Surrogate-model predictions

ML-estimated HSE06 run on 3C-SiC (F-43m), nearest-neighbour configuration of F on the Si sublattice and the Cr_i defect finished: binding energy for all-neutral constituents = 3.5 eV
estimated HSE06 run on silicon, Pd_Si-Pt_Si complex finished: binding energy (positive if they attract) (Pd_Si(0) + Pt_Si(-1) → Pd_Si–Pt_Si(-1)) = 1.23 eV